Estimates for ideal, clean interfaces

## Pnma LaScO3(001) covered by Fm-3m Au(110)
ML-estimated r2SCAN+rVV10 results
remark: this method failed a lab check: work of separation
work of interfacial separation: 1.1 J m-2

## P63/mmc Hf(0001) covered by P4/mmm CoPt(001)
ML-estimated r2SCAN+rVV10 results
work of interfacial separation: 5.8 J m-2

## P42/m PdS(101) covered by Fm-3m CaF2(110)
ML-estimated r2SCAN+rVV10 results
work of interfacial separation: 0.6 J m-2

## I4/mmm Sr2TiO4(001) covered by Pm-3m Fe4N(111)
ML-estimated r2SCAN+rVV10 results
remark: this method failed a lab check: work of separation
work of interfacial separation: 1.4 J m-2

## Pnnm CuSe2(101) on F-43m NbRuSb(100)
ML-estimated r2SCAN+rVV10 results
remark: this method failed a lab check: work of separation
work of interfacial separation: 2.2 J m-2

## R-3 SbI3(0001) covered by Fd-3m Si(111)
ML-estimated r2SCAN+rVV10 results
work of interfacial separation: 1 J m-2

## Pbcn W2C(010) covered by Fm-3m YB12(111)
ML-estimated r2SCAN+rVV10 results
work of interfacial separation: 5.4 J m-2

## F-43m HfPdSn(110) covered by Pm-3n Nb3Sn(110)
ML-estimated r2SCAN+rVV10 results
remark: this method failed a lab check: work of separation
work of interfacial separation: 3.8 J m-2

## I4/mmm Sr2ZnN2(110) on I-42d ZnSnP2(101)
ML-estimated r2SCAN+rVV10 results
work of interfacial separation: 1.5 J m-2

## Pa-3 RuTe2(111) on P63mc BeO(10-10)
ML-estimated r2SCAN+rVV10 results
work of interfacial separation: 0.4 J m-2

## Pm-3m VTc(100) covered by Pm-3m Ni3Si(100)
ML-estimated r2SCAN+rVV10 results
work of interfacial separation: 5.2 J m-2

## Fm-3m MgO(100) covered by P63/mmc WB2(10-12)
ML-estimated r2SCAN+rVV10 results
remark: this method failed a lab check: work of separation
work of interfacial separation: 1.5 J m-2

## P4/mmm SrNb4O6(001) covered by Immm Nb3B4(001)
ML-estimated r2SCAN+rVV10 results
work of interfacial separation: 2.1 J m-2

## Fm-3m TiN(100) covered by Pm-3m CuAu3(100)
ML-estimated r2SCAN+rVV10 results
work of interfacial separation: 1.7 J m-2

## P21/c MoO2(10-1) covered by P-3m1 Ta2C(0001)
ML-estimated r2SCAN+rVV10 results
work of interfacial separation: 3.9 J m-2

## Pm-3m PbTiO3(110) covered by P4/mmm TaRu(111)
ML-estimated r2SCAN+rVV10 results
remark: this method failed a lab check: work of separation
work of interfacial separation: 3 J m-2